Estimated by a model fitted to DFT

When I41/amd Mo2N(001) on Fm-3m RbBr(100) is calculated with estimated r2SCAN+rVV10 (remark: this method failed a lab check: work of separation), the work per unit area to separate the interface into two free surfaces is 0.5 J/m².
When In(101) on V-ended V3Si(111) (A15 structure) is calculated with estimated r2SCAN+rVV10 (remark: this method has passed no lab check, and failed one on pairs that react), the reversible work per unit area to separate the interface into two free surfaces is 2.9 J/m².
We ran estimated r2SCAN+rVV10 on RbPrSe2(0001) with a TaMoN(001) overlayer (remark: this method failed a lab check: work of separation) and found that its work per unit area to separate the interface into two free surfaces is 0.3 J/m².
When BiNbO4(010) with a Hf3Al3C5(0001) overlayer is calculated with estimated r2SCAN+rVV10 (remark: this method failed a lab check: work of separation), the work per unit area to separate the interface into two free surfaces is 1.9 J/m².
We ran estimated r2SCAN+rVV10 on Re(0001) with a ZrGe2(021) overlayer and found that its work per unit area to separate the interface into two free surfaces is 3.3 J/m².
We ran estimated r2SCAN+rVV10 on Cmcm Fe3Al2Si4(010) on Cmc21 BaZnF4(010) (remark: this method failed a lab check: work of separation) and found that its work per unit area to separate the interface into two free surfaces is 0.8 J/m².
We ran estimated r2SCAN+rVV10 on BiNbO4(110) with a Mo5Si3(110) overlayer (remark: this method failed a lab check: work of separation) and found that its work per unit area to separate the interface into two free surfaces is 2.4 J/m².
When Fe2B(001) with a Nb2B3(010) overlayer is calculated with estimated r2SCAN+rVV10, the work per unit area to separate the interface into two free surfaces is 4.4 J/m².